Estimated by a model fitted to DFT

Pm-3n Nb3Te(100) on P21/m HfS3(001); ML-estimated r2SCAN+rVV10 (remark: this method failed a lab check: work of separation); work of separation W_sep 2.32 J m⁻²
P6_3/mmc CuScO2(10-10)/Fm-3m Ar(111) interface; ML-estimated r2SCAN+rVV10; work of separation W_sep 0.15 J m⁻²
Pm-3m HfRu(100) on R-3m NaTlO2(10-14); ML-estimated r2SCAN+rVV10 (remark: this method failed a lab check: work of separation); work of separation W_sep 4.8 J m⁻²
Fm-3m ZrB12(111)/Pm-3m TmAu(111) interface; ML-estimated r2SCAN+rVV10; work of separation W_sep 3.67 J m⁻²
P6_3/mmc Pt2Si3(0001)/P6_3/m Ca5P3O12F(11-20) interface; ML-estimated r2SCAN+rVV10 (remark: this method failed a lab check: work of separation); work of separation W_sep 0.92 J m⁻²
Na(110) on HfSi2(111) (C49 structure); ML-estimated r2SCAN+rVV10 (remark: this method has passed no lab check, and failed one on pairs that react); work of separation W_sep 1.24 J m⁻²
I4_1/amd Sn(110)/Fd-3m PrMg2(111) interface; ML-estimated r2SCAN+rVV10; work of separation W_sep 2.23 J m⁻²
Fm-3m NiSi2(110) on Pm-3m ThTe(110); ML-estimated r2SCAN+rVV10; work of separation W_sep 2.33 J m⁻²
Pm-3m ZrRu(110)/Fm-3m Cu(100) interface; ML-estimated r2SCAN+rVV10; work of separation W_sep 3.62 J m⁻²
Pnnm NiSb2(010)/P4_32_12 SiO2(001) interface; ML-estimated r2SCAN+rVV10 (remark: this method failed a lab check: work of separation); work of separation W_sep 1.21 J m⁻²
P-3m1 Sc2C(0001)/Cmc2_1 Ge2ON2(100) interface; ML-estimated r2SCAN+rVV10 (remark: this method failed a lab check: work of separation); work of separation W_sep 4.53 J m⁻²
C2/c BiO2(100) on F-43m ZnS(100); ML-estimated r2SCAN+rVV10; work of separation W_sep 1.42 J m⁻²
P63/mcm Zr5Si3(10-10) on Fm-3m HoAs(100); ML-estimated r2SCAN+rVV10; work of separation W_sep 2.18 J m⁻²
F-43m TiPtSn(110)/Fm-3m CeO2(110) interface; ML-estimated r2SCAN+rVV10; work of separation W_sep 1.87 J m⁻²
P6_3/mmc Cd(0001)/Fm-3m ScS(100) interface; ML-estimated r2SCAN+rVV10; work of separation W_sep 0.76 J m⁻²
Ni(111) on NiSi2(111) (fluorite structure); ML-estimated r2SCAN+rVV10 (remark: this method has passed no lab check, and failed one on pairs that react); work of separation W_sep 3.99 J m⁻²
Im-3m Li(110)/P6_3/mmc V2AlC(10-10) interface; ML-estimated r2SCAN+rVV10; work of separation W_sep 1.72 J m⁻²
Cmcm ZrSi(010) on Fm-3m Ir(100); ML-estimated r2SCAN+rVV10; work of separation W_sep 6.7 J m⁻²
Pm-3m Sc3InN(100)/P6_3mc BeO(10-10) interface; ML-estimated r2SCAN+rVV10 (remark: this method failed a lab check: work of separation); work of separation W_sep 1.49 J m⁻²
Fd-3m Bi2Ru2O7(111) on P4/mmm FePt(101); ML-estimated r2SCAN+rVV10; work of separation W_sep 1.85 J m⁻²
P-3m1 Sc2C(0001) on I-42d AgInS2(101); ML-estimated r2SCAN+rVV10 (remark: this method failed a lab check: work of separation); work of separation W_sep 2.92 J m⁻²
P6_3/mcm Sc5Si3(0001)/Cmcm CaAg(010) interface; ML-estimated r2SCAN+rVV10; work of separation W_sep 1.56 J m⁻²
Pnma PtSi(100) on Pmmn RuB2(001); ML-estimated r2SCAN+rVV10; work of separation W_sep 3.63 J m⁻²
P2_13 PtAl(110)/Pm-3n Mo3Si(110) interface; ML-estimated r2SCAN+rVV10; work of separation W_sep 4.77 J m⁻²
P-3m1 TiSe2(0001)/P4_2/nmc HfO2(001) interface; ML-estimated r2SCAN+rVV10 (remark: this method failed a lab check: work of separation); work of separation W_sep 0.32 J m⁻²
Pnnm Zr2Se(100) on Fm-3m Cu(111); ML-estimated r2SCAN+rVV10; work of separation W_sep 1.91 J m⁻²
P63/mmc Hf3Al3C5(0001) on R-3c AlF3(0001); ML-estimated r2SCAN+rVV10 (remark: this method failed a lab check: work of separation); work of separation W_sep 1.87 J m⁻²
P6/mmm YCu5(10-10)/Fm-3m CaS(100) interface; ML-estimated r2SCAN+rVV10 (remark: this method failed a lab check: work of separation); work of separation W_sep 1 J m⁻²
P-4m2 InGaP2(001) [zincblende (100)]/Pnma BaH2(100) interface; ML-estimated r2SCAN+rVV10; work of separation W_sep 1.42 J m⁻²
P-6m2 ZrTe(10-10) on P42/mnm IrO2(101); ML-estimated r2SCAN+rVV10; work of separation W_sep 1.7 J m⁻²
P-31m Ta2N(11-2-1)/Fm-3m Pb(100) interface; ML-estimated r2SCAN+rVV10; work of separation W_sep 1.91 J m⁻²
Pm-3m MgAg(100)/Pbam PbZrO3(001) interface; ML-estimated r2SCAN+rVV10 (remark: this method failed a lab check: work of separation); work of separation W_sep 1.13 J m⁻²